# Estimates from a network trained on simulations for possibly hypothetical materials (not first-principles results)

When the (111) surface plane of Au6 Pd1 V1 in P4/mmm is calculated with ML-r²SCAN, the surface energy per unit area is 1.18 J m-2.
When Ca1 Ni1 Y1 in Pnma is calculated with ML-r²SCAN, the bulk elastic modulus is 42.6 GPa.
When the (210) surface plane of O6 Sn1 Te1 Zn1 in P4<sub>2</sub>nm (from the bulk band edges) is calculated with ML-r²SCAN, the E<sub>vac</sub> − E<sub>VBM</sub> is 7.75 eV.
When the junction between Hg<sub>0.3125</sub>Zn<sub>0.6875</sub>S<sub>0.125</sub>Se<sub>0.875</sub> and In<sub>x</sub>Ga<sub>1−x</sub>As (x = 0.4375) on InP(001) is calculated with ML-HSE06 + spin-orbit coupling (remark: this method failed a lab check), the hole barrier from Hg<sub>0.3125</sub>Zn<sub>0.6875</sub>S<sub>0.125</sub>Se<sub>0.875</sub> into In<sub>0.4375</sub>Ga<sub>0.5625</sub>As is -0.56 eV.